{"compound": "tetragonal ZrSiS(001)/orthorhombic Y3TaO7(010), fit 2", "method": "ML-r2SCAN+rVV10", "remark": "this method failed a lab check", "interface separation energy [J m⁻²]": 0.67}